Estimates only: a machine-learned model predicted what each named method would give, and no value below is a calculation or measurement. Some random noise has been added.

The entry for interstitial Ti at the boundary between Si(110) and a film of Zn (hcp) (remark: an idealized interface) records the ML-predicted r2SCAN interfacial segregation energy (energy at the preferred interface site, taking the semiconductor interior as zero) as -1.52 eV.
In the case of the Ta_i defect placed at the PdGe-on-Si(111) interface (remark: an idealized interface), the interfacial segregation energy (energy at the preferred interface site, taking the semiconductor interior as zero) from ML-predicted r2SCAN is -2.3 eV.
For Ti at an interstitial site at the interface of Si(111) with an overlayer of VIr (relaxed from COD 2310206) (remark: an idealized interface), the energy of segregation (dopant at the optimal interface site minus dopant in the semiconductor) at the ML-predicted r2SCAN level of theory is about -2.19 eV.
Question: For Nb at an interstitial site at the buried interface of Lu3Si5 (AlB2 type with ordered vacancies)-covered Si(111) (remark: an idealized interface), what is the interface segregation energy (referenced to the dopant inside the semiconductor, negative if the best interface site attracts it) in ML-predicted r2SCAN? Answer: -0.52 eV.
Going by ML-predicted r2SCAN, the interface segregation energy (referenced to the dopant inside the semiconductor, negative if the best interface site attracts it) for interstitial F at the junction of Hf3Ge2 and Si(001) (remark: an idealized interface) should be -2.2 eV.
With the ML-predicted r2SCAN functional, the segregation energy per dopant atom for an interface between Mo3Si and Si(110) containing the C-on-Si substitution (remark: an idealized interface) works out to about -0.7 eV.
Method: ML-predicted r2SCAN; property: minimum segregation energy (interface minus semiconductor interior, at the most favourable site); structure: the Zn_i defect in the interfacial region of BaSi/Ge(111) (remark: an idealized interface); value: -1.9 eV.
ML-predicted r2SCAN segregation energy (dopant energy at the best interface site minus that inside the semiconductor) for the Hf3Si2 (U3Si2 type)/Ge(111) interface with substitutional As on the Ge site (remark: an idealized interface): -1.8 eV.
ML-predicted r2SCAN segregation energy (negative when the best interface site is more stable than a site inside the semiconductor) for the In-on-Si substitution at the Si(001) face beneath a layer of Zr3Ga2 (remark: an idealized interface): -1.12 eV.
For the NbGe2/Si(111) interface with a single Sn atom replacing Si (remark: an idealized interface), we find the ML-predicted r2SCAN interfacial dopant segregation energy to be about -0.83 eV.
The table lists the ML-predicted r2SCAN dopant segregation energy (best interface site relative to the semiconductor interior, negative if the interface is preferred) for an extra Fe atom between lattice sites at the interface of Si(001) with an overlayer of amorphous Ga2O3 (remark: an idealized interface; a learned potential made the glass) as about -0.05 eV.
The ML-predicted r2SCAN segregation energy (dopant energy at the best interface site minus that inside the semiconductor) for a single Fe interstitial placed at the Sr-on-Si(111) interface (remark: an idealized interface) is -1.6 eV.
Method: ML-predicted r2SCAN; property: interfacial dopant segregation energy; structure: S on the Ge sublattice at the interface of Ge(001) with an overlayer of IrO2 (remark: an idealized interface); value: -3.3 eV.
For a system consisting of interstitial Sc where HfRh3 meets Si(110) (remark: an idealized interface), the ML-predicted r2SCAN segregation energy (minimum dopant energy over interface sites minus its energy within the semiconductor) is about -2.8 eV.
